Estimates for ideal, clean interfaces

crystal, theory, remark, work of separation [J/m^2]
Bi2Te3(0001) [R-3m]/HgF2(111) [Fm-3m], ML-estimated r2SCAN+rVV10, -, 0.44
LaZn(111) [Pm-3m]/Ru(0001) [P63/mmc], ML-estimated r2SCAN+rVV10, -, 3.33
SrHg(100) [Pm-3m]/CsCl(110) [Pm-3m], ML-estimated r2SCAN+rVV10, this method failed a lab check: work of separation, 0.34
HfIr3(110) [Pm-3m]/FePd(001) [P4/mmm], ML-estimated r2SCAN+rVV10, -, 6.05
NbO(110) covered by NiAl(110), ML-estimated r2SCAN+rVV10, "this method has passed no lab check, and failed one on pairs that react", 2.75
Pt(100) [Fm-3m]/PbS(110) [Fm-3m], ML-estimated r2SCAN+rVV10, this method failed a lab check: work of separation, 1.89
Pm-3m LaZn(110) on Fm-3m Co2FeAl(100), ML-estimated r2SCAN+rVV10, -, 3.45
Fd-3m YNi2(111) on P21/m HfS3(001), ML-estimated r2SCAN+rVV10, this method failed a lab check: work of separation, 2.32
Hf5Si3(0001) [P63/mcm]/Ag2BaGeS4(100) [I-42m], ML-estimated r2SCAN+rVV10, this method failed a lab check: work of separation, 2.4
KMgH3(100) [Pm-3m]/KSnAs(10-10) [P63mc], ML-estimated r2SCAN+rVV10, -, 0.44
Pnma TiSi(110) on I4/mcm Cr5B3(001), ML-estimated r2SCAN+rVV10, -, 4.67
MoSi2(101) [I4/mmm]/CdS(110) [F-43m], ML-estimated r2SCAN+rVV10, this method failed a lab check: work of separation, 1.45
BaCu2S2(100) [Pnma]/AgGaS2(110) [I-42d], ML-estimated r2SCAN+rVV10, -, 1.09
SnO2(100) [P42/mnm]/CuAlS2(101) [I-42d], ML-estimated r2SCAN+rVV10, -, 1.35
Nb3B2(100) [P4/mbm]/YNi2(100) [Fd-3m], ML-estimated r2SCAN+rVV10, -, 4.24
WC(10-10) [P-6m2]/CdGeAs2(100) [I-42d], ML-estimated r2SCAN+rVV10, this method failed a lab check: work of separation, 1.76
Pm-3m YPt3(111) on R-3m Sb(0001), ML-estimated r2SCAN+rVV10, -, 1.67
CsH(100) [Fm-3m]/SnS2(0001) [P-3m1], ML-estimated r2SCAN+rVV10, -, 0.34
W(110) [Pm-3n]/AlSb(110) [F-43m], ML-estimated r2SCAN+rVV10, this method failed a lab check: work of separation, 2.67
Pt3Sn(111) on TiSi2(001) (C54 structure), ML-estimated r2SCAN+rVV10, "this method has passed no lab check, and failed one on pairs that react", 3.69
P63/mcm Hf5Ge3(10-10) on Im-3m Nb(110), ML-estimated r2SCAN+rVV10, -, 4.47
CuAl(001) [C2/m]/PbF2(110) [Fm-3m], ML-estimated r2SCAN+rVV10, this method failed a lab check: work of separation, 1.03
YH2(110) [Fm-3m]/Cu2GeS3(010) [Cc], ML-estimated r2SCAN+rVV10, this method failed a lab check: work of separation, 2.02
P-3m1 CaMg2Sb2(0001) on P63/mmc TlInS2(0001), ML-estimated r2SCAN+rVV10, -, 0.31
I4/mmm WSi2(001) on Pm-3m Pd3Sn(110), ML-estimated r2SCAN+rVV10, -, 4.03
Ac(100) [Fm-3m]/Ni3P(110) [I-4], ML-estimated r2SCAN+rVV10, -, 2.72
P63/mmc Sm(0001) on Fd-3m SrPd2(111), ML-estimated r2SCAN+rVV10, -, 2.05
Os(10-11) [P63/mmc]/Y6WO12(10-11) [R-3], ML-estimated r2SCAN+rVV10, this method failed a lab check: work of separation, 2.42
W(110) [Pm-3n]/PrMg(111) [Pm-3m], ML-estimated r2SCAN+rVV10, -, 3.38
Mo2N(001) [I41/amd]/CdSe(100) [F-43m], ML-estimated r2SCAN+rVV10, this method failed a lab check: work of separation, 1.88
Pm-3n Cr3Si(110) on P2/c GdTaO4(010), ML-estimated r2SCAN+rVV10, this method failed a lab check: work of separation, 2.16
Zr-terminated SrZrO3(010) covered by Co(0001), ML-estimated r2SCAN+rVV10, this method failed a lab check: a work of adhesion's change between two substrates, 1.55